Machine-learning estimates, not calculations

At the ML-r²SCAN+rVV10 level, the A15 Nb3Au (100)/tetragonal strontium molybdate (001) interface (remark: this method failed a lab check: work of separation) shows a work of separation of 2.08 J/m².
At the ML-r²SCAN+rVV10 level, the calcium tungstate (112)–niobium (110) interface (remark: this method failed a lab check: a work of adhesion's change between two substrates) shows a work of separation of 1.53 J/m².
According to ML-r²SCAN+rVV10, P63/mmc Tc(10-11) on Fm-3m YH2(110) has a work of separation of 2.6 J/m².
According to ML-r²SCAN+rVV10, the orthorhombic calcium titanate (010)/kesterite CZTS (100) interface has a work of separation of 0.41 J/m².
At the ML-r²SCAN+rVV10 level, the trigonal platinum diselenide (0001)/bcc potassium (110) interface shows a work of separation of 0.87 J/m².
According to ML-r²SCAN+rVV10, the orthorhombic Ti3B4 (001)/tetragonal rubidium azide (101) interface (remark: this method failed a lab check: work of separation) has a work of separation of 0.59 J/m².
According to ML-r²SCAN+rVV10, the anti-ThCr2Si2-type Gd2BiO2 (001)/hexagonal dysprosium (10-10) interface has a work of separation of 2.46 J/m².
At the ML-r²SCAN+rVV10 level, Pm-3m ScRh3(111) on Im-3m Cr(100) shows a work of separation of 3.86 J/m².
According to ML-r²SCAN+rVV10, the α-MoB (001)/trigonal IrGe4 (10-11) interface has a work of separation of 2.44 J/m².
At the ML-r²SCAN+rVV10 level, Pm-3m BaNbO3(111) on Fd-3m Ge(110) (remark: this method failed a lab check: work of separation) shows a work of separation of 2.66 J/m².
At the ML-r²SCAN+rVV10 level, the cubic iridium (110)/cubic cobalt disilicide (111) interface shows a work of separation of 4.75 J/m².
At the ML-r²SCAN+rVV10 level, I4/mcm Ni2B(101) on Pm-3n W(100) shows a work of separation of 5.43 J/m².
At the ML-r²SCAN+rVV10 level, the Ta-terminated ditantalum nitride (10−11)–cobalt (0001) interface (remark: this method has passed no lab check, and failed one on pairs that react) shows a work of separation of 4.65 J/m².
According to ML-r²SCAN+rVV10, the N-terminated ε-TaN-type tantalum nitride (11−21)–titanium (0001) interface (remark: this method has passed no lab check, and failed one on pairs that react) has a work of separation of 5.03 J/m².
According to ML-r²SCAN+rVV10, the cubic ZrIr3 (100)/titanium disilicide (001) [Cmcm] interface has a work of separation of 5.11 J/m².
At the ML-r²SCAN+rVV10 level, the rhombohedral indium fluoride (10-14)/tetragonal Ba4Sb2O (001) interface shows a work of separation of 1.78 J/m².
At the ML-r²SCAN+rVV10 level, the rock salt-type tantalum nitride (110)–yttrium (0001) interface (remark: this method has passed no lab check, and failed one on pairs that react) shows a work of separation of 3.92 J/m².
According to ML-r²SCAN+rVV10, P4/mmm FeNi(001) on Pm-3m ZrRh3(111) has a work of separation of 4.35 J/m².
At the ML-r²SCAN+rVV10 level, the wurtzite copper(I) iodide (11-20)/rhombohedral Sb2Te2Se (0001) interface shows a work of separation of 0.18 J/m².
According to ML-r²SCAN+rVV10, the 413 MAX phase AlTi4N3 (0001)/hexagonal iron monostannide (10-10) interface has a work of separation of 3.51 J/m².
At the ML-r²SCAN+rVV10 level, P63/mmc Tm(0001) on F-43m ScNiSb(110) (remark: this method failed a lab check: work of separation) shows a work of separation of 2.69 J/m².
According to ML-r²SCAN+rVV10, the TaN-terminated ε-TaN-type tantalum nitride (0001)–CuAu (101) interface (remark: this method has passed no lab check, and failed one on pairs that react) has a work of separation of 1.94 J/m².
At the ML-r²SCAN+rVV10 level, the pyrochlore bismuth iridate (111)/rhombohedral barium hexafluorosilicate (11-20) interface (remark: this method failed a lab check: work of separation) shows a work of separation of 0.57 J/m².
At the ML-r²SCAN+rVV10 level, the cubic BaMoO3 (100)/cubic TiW (100) [bcc (100)] interface shows a work of separation of 3.57 J/m².
At the ML-r²SCAN+rVV10 level, the cubic ScPtSb (100)/cubic sodium chloride (100) interface shows a work of separation of 0.36 J/m².
At the ML-r²SCAN+rVV10 level, the orthorhombic SrSn (010)/cuprite cuprous oxide (111) interface (remark: this method failed a lab check: work of separation) shows a work of separation of 1.53 J/m².
At the ML-r²SCAN+rVV10 level, the α-cristobalite-type silica (001)–copper (111) interface (remark: this method failed a lab check: a work of adhesion's change between two substrates) shows a work of separation of 1.51 J/m².
At the ML-r²SCAN+rVV10 level, the α-Ti3SiC2 (0001)/bcc niobium (111) interface shows a work of separation of 5.14 J/m².
According to ML-r²SCAN+rVV10, the tetragonal VNi3 (001)/hexagonal Pt2Ge (10-10) interface has a work of separation of 4.66 J/m².
At the ML-r²SCAN+rVV10 level, I4/mmm WSi2(001) on Ccce AuSn4(110) shows a work of separation of 1.62 J/m².
At the ML-r²SCAN+rVV10 level, the antifluorite dirhodium phosphide (111)/trigonal CaZn2P2 (0001) interface (remark: this method failed a lab check: work of separation) shows a work of separation of 2.28 J/m².
According to ML-r²SCAN+rVV10, the MAX-phase Ti2AlN (10-10)/tetragonal scandium phosphate (100) interface (remark: this method failed a lab check: work of separation) has a work of separation of 0.65 J/m².